# Surrogate-model predictions (not calculations)

According to ML-r2SCAN, a-Si0.89Nb0.08Sr0.03O1.39N0.41 (remark: a learned potential made the glass) has an energy of formation per atom of -2.41 eV/atom.
According to ML-HSE06, Ga8H8HgN4S2 [Fdd2] has an estimated E_g of 2.70 eV.
At the ML-r2SCAN level, amorphous Hf62Ge16Ti15Al7 oxide (remark: a learned potential made the glass) shows a static relative permittivity of 17.1.
According to an ML model of a learned potential, a-Te70Ga18Se12 has a mass density ρ_m of 5.40 g cm⁻³.
According to ML-r2SCAN, Zr3TiO8 [P21/c] (at 300 K) has a κ_lat without phonon-isotope scattering of 4.3 W m-1 K-1.
At the ML-HSE06 level, Cu3NiPo8Se4O24 [C2/c] shows an estimated E_g of 2.62 eV.
At the ML-r2SCAN+rVV10 level, a-Al0.65Ca0.28Sc0.07O0.56N0.54 (remark: a learned potential made the glass) shows an elastic modulus (E) of 140 GPa.
At the ML-r2SCAN+rVV10 level, RbPSeS2 [P1] shows a direction-averaged phonon thermal conductivity of the isotopically pure crystal at 300 K from the Boltzmann transport equation with r2SCAN of 0.48 W m-1 K-1.
At the ML-r2SCAN with HSE06 band edges level, a Zr self-interstitial in Ga4ZrO8 [C2/m] (in the growth that favours it most) (remark: further charges may be stable) shows a formation energy for E_F in the middle of the band gap of -0.28 eV.
According to ML-r2SCAN with HSE06 band edges, antisite Y on the Al sublattice in YAM (Y4Al2O9) [P21/c] (remark: further charges may be stable) has a charge-state transition level (+1/0) referenced to the VBM of 1.15 eV.
According to ML-r2SCAN, Ni2CuZn2In [P3m1] has a modulus of rigidity of 39.3 GPa.
At the ML-HSE06 level, TlAuBr6 [P-1] shows an estimated E_g of 1.89 eV.
According to ML-HSE06, Sc2Ti2NiSn7O16 [Cm] has a high-frequency relative permittivity of 5.48.
At the ML-r2SCAN level, BaMn4As2Te2 [I4/mmm] shows an estimated E_g of 0.68 eV.
According to ML-r2SCAN+rVV10, MnCdIn2BiI7 [P-1] has an average electron effective mass of 0.60 m_0.
At the ML-r2SCAN+U+rVV10 level, Zn9MnO8(AsO4)2 [R-3m] shows a modulus of rigidity of 56 GPa.
At the ML-r2SCAN level, amorphous As35Si7Se58 (remark: a learned potential made the glass) shows a static relative permittivity of 9.6.
According to ML-r2SCAN+D3, amorphous Ge20Sb30Se42Te8 (remark: a learned potential made the glass) has an energy of formation per atom of -0.09 eV/atom.
According to ML-r2SCAN, Ba3SrP2N6 [I4/m] has a hole effective mass of 1.43 m_0.
According to ML-r2SCAN, Mn2Pd3 [C2/m] has an estimated E_g of 0.00 eV.
According to ML-r2SCAN, a-ZrO2-MgO-Al2O3-TiO2 (molar ratio 51.3:31:7:10.7) (remark: a learned potential made the glass) has a static relative permittivity of 18.5.
According to ML-HSE06, Ta3Bi2P3O18 [P-1] has a high-frequency relative permittivity of 3.85.
According to ML-r2SCAN, a neutral C vacancy in BaZn3(CO3)4 [R32] (C-rich) has a formation energy of 6.54 eV.
According to ML-r2SCAN, Hf2TiCuIr2Sb3 [Amm2] has an E_form of -0.65 eV/atom.
At the ML-r2SCAN+rVV10 level, monolayer MoTe2 on IrTe2 shows an ideal work of separation (unrelaxed) of 0.35 J/m².
According to ML-r2SCAN with HSE06 band edges, Ni on an AlGaN2(0001) substrate (remark: this method failed a lab check) has an electron Schottky barrier of 2.37 eV.
According to ML-HSE06, the (100) facet of BaBF5 [Pbcm] (from the bulk band edges) has a valence band maximum below the vacuum level of 10.33 eV.
At the ML-r2SCAN+rVV10 level, the (001) surface of Hf3TiZn2 [P4mm] shows a γ_surf of 2.00 J/m².
According to ML-r2SCAN+rVV10, In2Sb2Te5 [P-3m1] has an E_form of -0.21 eV/atom.
At the ML-r2SCAN+rVV10 level, La(0001) (P63/mmc) grown on MoO3(100) (Pnma) (remark: this method failed a lab check) shows a work of separation per unit area of 4.67 J/m².
According to ML-r2SCAN+rVV10, a-Se67Te25Ga8 (remark: a learned potential made the glass) has a ΔE_form of -0.05 eV/atom.
According to ML-r2SCAN, the (010) facet of Zn2WO4 [C2/c] has a valence band maximum below the vacuum level of 5.97 eV.